At the ML-DFT (r2SCAN) level, HfLa2N2S2 (I4/mmm) (remark: without LO-TO splitting) shows a highest zone-center phonon frequency of 571 cm⁻¹. According to ML-DFT (r2SCAN), TiZrO2 (R-3m) (remark: without LO-TO splitting) has a highest zone-center phonon frequency of 535 cm⁻¹. According to ML-r2SCAN+U, Fe4Sr2Cd2O11 (Cmmm) (remark: without LO-TO splitting) has a highest zone-center phonon frequency of 647 cm⁻¹. According to ML-r2SCAN+rVV10, half-Heusler NiYSb (remark: without LO-TO splitting) has a highest zone-center phonon frequency of 192 cm⁻¹. According to ML-r2SCAN+U, CoBaCsF6 (Imma) (remark: without LO-TO splitting) has a highest zone-center phonon frequency of 547 cm⁻¹. At the ML-DFT (r2SCAN) level, ScBe2SbO6 (Fm-3m) (remark: without LO-TO splitting) shows a highest zone-center phonon frequency of 889 cm⁻¹. At the ML-r2SCAN+rVV10 level, Al4GaSb5 (Cmc21) (remark: without LO-TO splitting) shows a highest zone-center phonon frequency of 334 cm⁻¹. According to ML-hybrid DFT (HSE06), Ba3Se2O9 (C2/c) (remark: without LO-TO splitting) has a highest zone-center phonon frequency of 834 cm⁻¹.